compound & symmetry & functional & result \\
\hline
cubic GeV$_4$S$_8$ & F-43m & ML-r²SCAN shifted to the HSE06 gap & direct absorption onset at α = 10 μm⁻¹ 1.51 eV \\
monoclinic BaWSeO$_5$F$_2$ & P2$_1$/c & ML-r²SCAN & predicted V(∂E$_g$^dir/∂V) 1.47 eV \\
BaIr4Si2 & P42/mnm & ML-r²SCAN & average interband contribution to Im(ε) in the 800–2500 nm range 24.5 \\
orthorhombic IrAu$_2$Zn$_3$ & Cmmm & ML-r²SCAN & localised surface plasmon Q factor (−ε$_1$/ε$_2$) for 633 nm light 0.64 \\